Values estimated by a neural network for materials that may not exist:

At the ML-r²SCAN level, orthorhombic rubidium cadmium zirconium fluoride (RbCdZrF7) (Cmcm) shows a CBM effective mass of 0.7 m_0.
According to ML-r²SCAN, tetragonal Ca15Pu2AlSi9F11 (P4/mmm) has a predicted bandgap of 0.0 eV.
According to ML-r2SCAN+U, a neutral vacancy on the oxygen sublattice in orthorhombic radium chromium oxide (RaCr2O4) (Pmmn) (O-rich growth conditions) has a defect formation energy of 5.5 eV.
At the ML-HSE06 with spin–orbit coupling level, In0.125Al0.25Ga0.625As/GaAs0.8125P0.1875 on InAs(001) (remark: this method failed a lab check) shows a conduction band offset E_c(GaAs0.8125P0.1875) − E_c(In0.125Al0.25Ga0.625As) of -0.1 eV.
At the ML-r²SCAN level, tetragonal Ba-Li-Ca-Cd compound BaLi16CaCd8 (P4/nmm) shows a plasma frequency ω_p of 4.4 eV.
At the ML-HSE level, K6Ge2H5S4F (P21) shows a predicted bandgap of 4.3 eV.
At the ML-r²SCAN level, triclinic C10H6N6O3 (P-1) shows a r2SCAN high-frequency relative permittivity of 3.2.
According to ML-r2SCAN+rVV10, Zn5Ti (P63/mmc) has a predicted bandgap of 0.0 eV.
At the ML-HSE level, trigonal Y2TeSe2 (P-3m1) shows an electronic contribution to the dielectric constant of 6.8.
According to ML-r²SCAN, In and Zr on each other's sites in Zr3InC (Pm-3m) (charge: 0) has a close anti-site pair energy of 3.6 eV.
According to ML-r2SCAN+rVV10 with HSE06 band edges, Ag on Sr's site in SrS (Fm-3m) (remark: further charges may be stable) has an acceptor level (0/1-) above E_v of 1.0 eV.
According to ML-r²SCAN, a (101) slab of tetragonal lithium titanium tin oxide (Li4Ti6Sn17O48) (P-421c) (from the bulk band edges) has an IP of 7.3 eV.